These calculated values have been blurred a little, so none is exact.

In this work, the electron barrier from the first layer into the second for β-Al₀.₇₅Ga₁.₂₅O₃/β-AlGaO₃ grown on β-AlGaO₃(010) at the approximate dielectric-dependent hybrid+SOC level is 0.14 eV.
In approximate PBE0, the transition level above valence band (0/-1) associated with substitutional carbon on the oxygen site paired with substitutional iron on the gallium site (CO–FeGa) in β-gallium sesquioxide is 3.69 eV.
The value we adopt for the approximate r2SCAN+rVV10 with HSE06 band edges hole barrier from the lower sheet into the upper of monolayer phosphorene stacked on monolayer MgPSe₃ (remark: this method failed a lab check: barrier for holes) is about -0.8 eV.
The table lists the approximate r2SCAN with HSE06 band edges electron barrier for a Zr₃Si₂/β-Ga₂O₃(001) stack (remark: this method failed its lab check) as about -0.03 eV.
For S replacing Ge or Si at the interface between Ge and the Si(110) substrate (at a coverage of 1.59 × 10¹⁴ atoms cm⁻²), the approximate r2SCAN partition energy (inside Ge less inside Si) is -0.3 eV.
